These calculated values have been blurred a little, so none is exact.

Within the approximate PBE0 approximation, the (2-/3-) charge transition level above the VBM for the silicon-magnesium pair (Si_Zr–Mg_Zr) in monoclinic zirconia (remark: some electrons of Mg_Zr–Si_Zr(-3) may be the host's own) takes the value about 5.47 eV.
The E(solute at interface) − E(solute in bulk Si₀.₅Ge₀.₅) that approximate DFT-r2SCAN assigns to Mg_Ge or Mg_Si at the Si₀.₅Ge₀.₅/Ge(001) heterointerface (0.78×10¹⁴/cm²) (remark: the alloy is an ordered stand-in) is -0.44 eV.
What does approximate DFT-r2SCAN give for the metastable (+/0) charge transition level above the VBM of the hydrogen-magnesium pair (Hᵢ–Mg_Ti) in anatase (titanium dioxide) (remark: the host may rearrange around Mg_Ti–H_i(+1))? 0.7 eV.
For the Si₀.₅Ge₀.₅/Si(111) heterojunction with O incorporated interstitially at the interface (1.95×10¹⁴/cm²) (remark: the alloy is an ordered stand-in), the energy at an interstitial site in the interface with respect to the main interfacial site at the approximate DFT-HSE06 level of theory is about -0.1 eV.
The approximate DFT-HSE06 result for the E_b (Fermi energy at mid-gap, positive = bound) of the yttrium-calcium pair (Y_Al–Ca_Al) in aluminum nitride (AlN) is -0.31 eV.
Note on the Fe-on-Al or Fe-on-Ga substitutional defect at the interface of Al₀.₂₅Ga₀.₇₅As on (001) GaAs (1.56×10¹⁴/cm²): change in the band offsets of Al₀.₂₅Ga₀.₇₅As relative to GaAs with approximate DFT-HSE06 is about 0.01 eV.
Question: For vacancy-mediated tantalum diffusion on the ruthenium sublattice in ruthenium (Ru), what is the E_bind of the vacancy-impurity complex (attractive if > 0) in approximate DFT-r2SCAN? Answer: 0.1 eV.
System: P6/mmm SrAg5(0001) on P63/mmc WSe2(0001) (remark: this method failed a lab check: work of separation); functional: approximate r2SCAN+rVV10; work of separation W_sep: 0.8 J/m2.
